ML estimates (not simulated directly).

| Formula | Symmetry | System | Functional | Migration barrier [eV] |
|---|---|---|---|---|
| Li3GaIn | Cmcm | Li migration by the vacancy mechanism, path: the easiest | ML-r2SCAN on a learned potential's paths | 0.42 |